Within ML-r2SCAN, La₁₀In₃Se₃ in #189 is found to have a ħω_p of 1.61 eV.